Neural-network predictions for known or invented materials (not calculations)

ML-r2SCAN+rVV10 gives amorphous 67.1SiO2–15.6B2O3–17.3ZrO2 (mol%) (remark: a learned potential made the glass) a density ρ of 2.6 g/cc.